Estimates for ideal, clean interfaces

Formula	Theory	Remark	Work per unit area to separate the interface into two free surfaces [J/m^2]
YbPd (111)/ScSi (010) junction	ML-estimated r2SCAN+rVV10	-	2.74
I41/amd Zr9S2(101) on P63/mmc NiAs(10-10)	ML-estimated r2SCAN+rVV10	-	3.6
LaCuO3 (01-12)/Ta (110) junction	ML-estimated r2SCAN+rVV10	-	7.75
P63/mmc Ho(0001) on Pnnm Ti2Se(110)	ML-estimated r2SCAN+rVV10	-	2.95
Zr (0001)/HfSiO4 (101) junction	ML-estimated r2SCAN+rVV10	this method failed a lab check: work of separation	2.02
ScAl3C3 (0001)/hexagonal BN (0001) junction	ML-estimated r2SCAN+rVV10	-	0.63
TaNi3 (100)/FeNi3 (111) junction	ML-estimated r2SCAN+rVV10	-	5.3
Pm-3m TmMg(100) on C2/m Ga2O3(100)	ML-estimated r2SCAN+rVV10	this method failed a lab check: work of separation	2.12
Ti2N (111)/AuSn (10-10) junction	ML-estimated r2SCAN+rVV10	-	2.69
Ba3P4 (010)/CdBr2 (0001) [4H polytype] junction	ML-estimated r2SCAN+rVV10	-	0.36
CaCl2 (110)/Sr3BiN (110) junction	ML-estimated r2SCAN+rVV10	-	0.37
Fm-3m Pb(110) on Pm-3m PrCd(111)	ML-estimated r2SCAN+rVV10	-	1.76
CoGa (110)/AuI (001) junction	ML-estimated r2SCAN+rVV10	this method failed a lab check: work of separation	0.35
YIr2 (111)/Mo2C (010) junction	ML-estimated r2SCAN+rVV10	-	4.13
Bi (01-12)/Ni2Si (001) junction	ML-estimated r2SCAN+rVV10	-	1.82
Mg (10-11)/MgCu2 (111) junction	ML-estimated r2SCAN+rVV10	-	2.37